compound; symmetry; system; theory; remark; result
orthorhombic Zr15Zn3Co5Ru2(001) surface; Cmcm, no. 63; -; ML-DFT-r2SCAN; -; E_vac − E_F 3.6 eV
orthorhombic Ca3In4O9; Cmm2, no. 35; single Ca ↔ In site swap, charge: 0; ML-DFT-r2SCAN; -; swap energy ΔE_swap for two nearby atoms 0.6 eV
Sr2ZnH6; P-3m1; (0001) surface; ML-DFT-r2SCAN; -; specific surface energy 0.4 J/m²
Zn0.5625Cd0.4375Se0.375Te0.625–InxGa1−xSb (x = 0.0625) heterointerface grown on GaSb(001); -; -; ML-HSE06 + spin-orbit coupling; this method failed a lab check; valence band offset E_v(Zn0.5625Cd0.4375Se0.375Te0.625) − E_v(In0.0625Ga0.9375Sb) -0.9 eV
monoclinic Sr3Al3N5; C2/c, no. 15; -; ML-DFT-r2SCAN; -; E_form -1.3 eV/atom
tetragonal La8O8Te3Se; P4/mmm, no. 123; -; ML-DFT-HSE06; -; predicted band gap 2.6 eV
trigonal Rb2GaSi2F15; P3221, no. 154; -; ML-DFT-r2SCAN; -; effective mass (holes) 42 mₑ
monoclinic Ge5SiO12; P2/m, no. 10; -; ML-DFT-HSE06; -; predicted band gap 4.1 eV